Machine-learning estimates, not calculations

* face-centered cubic Pt(111)/rhombohedral IrF3(10-14): ML-estimated r²SCAN+rVV10 (remark: this method failed a lab check: work of separation) work of separation 2.2 J m-2
* tetragonal NbP(101)/fcc Cu(111): ML-estimated r²SCAN+rVV10 work of separation 3 J m-2
* Pb(001)/CoSi(001): ML-estimated r²SCAN+rVV10 (remark: this method has passed no lab check, and failed one on pairs that react) work of separation 1.5 J m-2
* Fm-3m ScSb(100) on F-43m AlAs(110): ML-estimated r²SCAN+rVV10 (remark: this method failed a lab check: work of separation) work of separation 0.6 J m-2
* P6/mmm NdGa2(0001) on Cmcm TiSi2(010): ML-estimated r²SCAN+rVV10 work of separation 3.1 J m-2
* cubic SnTe(111)/cubic ZnTe(111)A: ML-estimated r²SCAN+rVV10 work of separation 0.5 J m-2
* hexagonal Tc(10-11)/tetragonal MoO2(101): ML-estimated r²SCAN+rVV10 work of separation 3.4 J m-2
* 3C-Ag(100)/cubic NbO(110): ML-estimated r²SCAN+rVV10 work of separation 1.4 J m-2
* Pm-3m HoTl(100) on Im-3m K(100): ML-estimated r²SCAN+rVV10 work of separation 1 J m-2
* cubic ZnAl2O4(100)/tetragonal BiOCl(001): ML-estimated r²SCAN+rVV10 work of separation 0.8 J m-2
* hexagonal Ru7B3(11-20)/orthorhombic PbBr2(101): ML-estimated r²SCAN+rVV10 (remark: this method failed a lab check: work of separation) work of separation 1.4 J m-2
* Cmcm ZrTe5(010) on Cmcm BaZnOS(110): ML-estimated r²SCAN+rVV10 (remark: this method failed a lab check: work of separation) work of separation 0.4 J m-2
* P213 PtAl(110) on R-3m PtCoO2(01-12): ML-estimated r²SCAN+rVV10 work of separation 2.3 J m-2
* Pm-3m BaMoO3(100) on Pm-3m SrTiO3(100): ML-estimated r²SCAN+rVV10 (remark: this method failed a lab check: work of separation) work of separation 2.9 J m-2
* Pt(001) on GeO2(0001) (quartz structure): ML-estimated r²SCAN+rVV10 (remark: this method failed a lab check: a work of adhesion's change between two substrates) work of separation 0.4 J m-2
* tetragonal Mo5Si3(110)/hexagonal MoS2(0001): ML-estimated r²SCAN+rVV10 (remark: this method failed a lab check: work of separation) work of separation 1 J m-2